Estimates from a network trained on simulations for materials that may not exist (not simulated directly)

CaTiAl2 (space group P4/mmm) by ML-r²SCAN => Drude plasma energy ħΩ_p 3.17 eV
Hf in Cu at 750 K by ML-r²SCAN => Gibbs free energy of grain boundary segregation -0.83 eV
C15H13ClNO2AsSe (space group P-1) by ML-r2SCAN+rVV10 => ΔEf -0.12 eV/atom
RaSrIn2Si2H2 (space group P-1) by ML-r²SCAN => effective mass of electrons 0.33 mₑ